Values estimated by a neural network for possibly hypothetical materials.

Formula & Space group & Theory & Result \\
\hline
La3RhO6 & R-3 & ML-PBE0 & optical permittivity ε_opt 4.3 \\
CsAsPoTe3 & Cmc21 & ML-r²SCAN & r2SCAN high-frequency relative permittivity 16 \\